Properties predicted by machine learning for possibly hypothetical materials (not calculations).

Sr5Mg5Ge2Sb4 (P1); ML-r2SCAN+rVV10; electron effective mass: 0.46 m_0
Al-Zn-Ga-Co compound AlZn3Ga8Co4 (Pma2), (031)-oriented surface; ML-DFT-r2SCAN; E_vac − EF: 4.42 eV
Hf5Sn3 on InGaP2(110); ML-r2SCAN with HSE06 band edges (remark: this method failed a lab check); n-SBH: 0.78 eV
Ba-Mg-Ag compound Ba2MgAg3 (Fmmm); ML-DFT-r2SCAN; shear elastic modulus: 11.4 GPa
Ta3Al4Ni15Ir2Pd2Rh2 (Pm); ML-DFT-r2SCAN; shear elastic modulus: 94 GPa
V-W-Mg compound V4W3Mg (Pmmm); ML-DFT-r2SCAN; E_f: 0.07 eV atom⁻¹
Mo-Mn-In compound Mo2MnIn2 (P-31m), (0001)-oriented surface; ML-DFT-r2SCAN; γ_surf: 0.74 J m-2
Zr-Nb-Ga compound ZrNbGa (P63/mmc), (0001)-oriented surface; ML-DFT-r2SCAN; γ_surf: 2.16 J m-2
scandium (Pm-3n), dilute-limit Mn incorporation; ML-DFT-r2SCAN; E_sol relative to the pure solute element: 0.22 eV
TbB2C2 (P4/mbm), (100) surface; ML-DFT-r2SCAN; E_vac − EF: 2.78 eV
AlSb(110)/bcc W(110) interface; ML-r2SCAN+rVV10 (remark: this method failed a lab check); work of separation: 2.61 J m-2
LaLu0.75Y0.25O3/LaSc0.25Y0.75O3 on CaHfO3(001); an ML model of a dielectric-dependent hybrid + spin-orbit coupling (remark: this method failed a lab check); valence band offset ΔEv (positive if lower in LaSc0.25Y0.75O3): 0.33 eV
a-SiO2/a-HfO2 interface with Cs–Hg oxide interlayer (cation ratio 50:50); ML-DFT-r2SCAN (remark: a learned potential made the glass; this method failed a lab check; the HfO2 is largely crystalline); threshold voltage shift ΔVth: -1.664 V
Ca2NiRuSi2 (Pmn21); ML-DFT-r2SCAN; free-carrier plasma frequency: 3.03 eV
manganese platinum boride Mn2Pt6B (P4/mmm), (001)-oriented surface; ML-DFT-r2SCAN; E_vac − EF: 5.23 eV
Cmcm ZrSi2(010) on P21/c La2Si2O7(011); ML-r2SCAN+rVV10 with HSE06 band edges (remark: this method failed a lab check); n-SBH: 2.53 eV
SrLu2O4 (Pnma), Sr and Lu on each other's sites, charge: 0; ML-DFT-r2SCAN; formation energy of a close antisite pair: 1.61 eV
BaTiO3 (P4mm), (210) surface; ML-RPBE; E_ads(N) from RPBE: 2.15 eV
tantalum zirconium cobalt silicide TaZrCoSi2 (C2/m); ML-DFT-r2SCAN; bulk modulus: 193 GPa
CuAl2(101) contact on BaH2(100); ML-r2SCAN+rVV10 with HSE06 band edges (remark: this method failed a lab check); n-SBH: 1.27 eV
Tl2Cu2Zr3S8 (C2/m); ML-r2SCAN and r2SCAN+rVV10; total (electronic + ionic) dielectric constant: 29.8
MgSe–InxGa1−xAs (x = 0.25) heterointerface, coherently strained to (110)-oriented InP; ML-HSE06 + spin-orbit coupling (remark: this method failed a lab check); conduction band offset ΔEc (positive if lower in MgSe): -1.05 eV
K(110)/HfSiO4(101) interface; ML-r2SCAN+rVV10 (remark: this method failed a lab check); work of separation: 0.99 J m-2
amorphous Se63Ta37 oxynitride with 22% N; ML-DFT-r2SCAN (remark: a learned potential made the glass); formation energy per atom (ΔEf): -1.81 eV atom⁻¹